# Properties predicted by machine learning for materials that may not exist (not simulated directly)

* Ta2Ni3B2 [Cmmm]: ML-r2SCAN meta-GGA ρλ product along the best axis 10.2 ×10⁻¹⁶ Ω m²
* CrS [Pnma]: ML-r2SCAN meta-GGA ρλ product along the best axis 33.0 ×10⁻¹⁶ Ω m²
* Y5C3As [Cmcm]: ML-r2SCAN meta-GGA ρλ product along the best axis 159 ×10⁻¹⁶ Ω m²
* Ir4Ca2GeP3 [P-4m2]: ML-r2SCAN meta-GGA ρλ product along the best axis 15.6 ×10⁻¹⁶ Ω m²
* Ni6Sr2Ge3 [P-62m]: ML-r2SCAN meta-GGA ρλ product along the best axis 13.4 ×10⁻¹⁶ Ω m²
* Bi4Be2Ca3 [C2/m]: ML-r2SCAN+rVV10 ρλ product along the best axis 28.4 ×10⁻¹⁶ Ω m²
* Mg2Pt8Y [Immm]: ML-r2SCAN meta-GGA ρλ product along the best axis 13.2 ×10⁻¹⁶ Ω m²
* Cu5Rh5La2 [Pmmm]: ML-r2SCAN meta-GGA ρλ product along the best axis 11.7 ×10⁻¹⁶ Ω m²
* PtRu7Ga7La5 [P4/mmm]: ML-r2SCAN meta-GGA ρλ product along the best axis 17.2 ×10⁻¹⁶ Ω m²
* Y9Ti6V6Mo10Ru3 [P4/mmm]: ML-r2SCAN meta-GGA ρλ product along the best axis 13.2 ×10⁻¹⁶ Ω m²
* NbCeGe3 [P63/mmc]: ML-r2SCAN meta-GGA ρλ product along the best axis 28.8 ×10⁻¹⁶ Ω m²
* AuCaSr3 [Cm]: ML-r2SCAN meta-GGA ρλ product along the best axis 34.5 ×10⁻¹⁶ Ω m²
* Ag5TeS6 [C2/m]: ML-r2SCAN meta-GGA ρλ product along the best axis 17.5 ×10⁻¹⁶ Ω m²
* Rh2AgNiTl10Sr2 [Imm2]: ML-r2SCAN meta-GGA ρλ product along the best axis 19.7 ×10⁻¹⁶ Ω m²
* Ti4FAu5 [P4/mmm]: ML-r2SCAN meta-GGA ρλ product along the best axis 10.0 ×10⁻¹⁶ Ω m²
* Y4Co2AsWSe7 [Pmm2]: ML-r2SCAN+rVV10 ρλ product along the best axis 49.9 ×10⁻¹⁶ Ω m²